Surrogate-model predictions

nickel(001) bonded to V-ended SrVO3(001) (cubic perovskite type) / ML-estimated r2SCAN+rVV10 (remark: this method has passed no lab check, and failed one on pairs that react) / ideal work of separation: 2.25 J/m²
film of bcc cesium(110) on cubic boron nitride (110) / ML-estimated r2SCAN+rVV10 (remark: this method failed a lab check: work of separation) / ideal work of separation: 0.84 J/m²
film of cubic ScPt(110) on orthorhombic gadolinium scandate (001) / ML-estimated r2SCAN+rVV10 (remark: this method failed a lab check: work of separation) / ideal work of separation: 2.34 J/m²
palladium(111) bonded to nickel disilicide (111) (fluorite type) / ML-estimated r2SCAN+rVV10 (remark: this method has passed no lab check, and failed one on pairs that react) / ideal work of separation: 4.16 J/m²